Q: What does ML-r2SCAN+rVV10 give for monoclinic Nb2O5(100) on top of tetragonal RbN3(112) (remark: this method failed a lab check)?
A: The W_sep is 0.61 J m⁻².

Q: What does ML-r2SCAN, quasi-harmonic to first order give for Cs2Eu6PaCd2Te3O14 (space group R-3m)?
A: The average linear CTE at room temperature (r2SCAN) is 12.4 ×10⁻⁶ K⁻¹.

Q: What does ML-BEEF-vdW, on RPBE's structures give for the (11-20) surface of Sc3MgNi4 (space group R-3m)?
A: The BEEF-vdW adsorption energy of OH is -1.86 eV.

Q: What does ML-DFT (r2SCAN) give for the (110) surface of Dy2TlIn (space group Pm-3m)?
A: The DFT-r2SCAN adsorption energy of atomic hydrogen is -0.73 eV.

Task: estimate the ML-DFT (r2SCAN) result for the CrSi3/a-SiO2 interface (remark: a learned potential made the glass).
Answer: unrelaxed work of adhesion 0.51 J m⁻²

Q: What does ML-hybrid DFT (HSE06) give for Sc2CoN (space group P4/mmm)?
A: The estimated VBM–CBM gap is 0.00 eV.

Task: estimate the ML-r2SCAN+rVV10 with HSE06 band edges result for monolayer PtSe2 on In(101) (remark: this method failed a lab check).
Answer: Schottky barrier to the conduction band 0.62 eV

Q: What does ML-r2SCAN+rVV10 with HSE06 band edges give for the rock-salt NaH(100)/paraelectric BaAl2O4(0001) heterojunction?
A: The ΔE_v (film relative to the substrate) is 1.57 eV.

Task: estimate the ML-r2SCAN+U+rVV10 result for PbHf3O8 (space group P2).
Answer: K_0 175 GPa

Q: What does ML-DFT (r2SCAN) give for Rh in Pt at 600 K?
A: The grain boundary segregation free energy is 0.07 eV.

Task: estimate the ML model of a learned potential result for amorphous As39Al14Se47.
Answer: density 4.19 g cm⁻³

Task: estimate the ML-r2SCAN+rVV10 result for LiAg3Se2 (space group Pn-3m).
Answer: E_form -0.36 eV/atom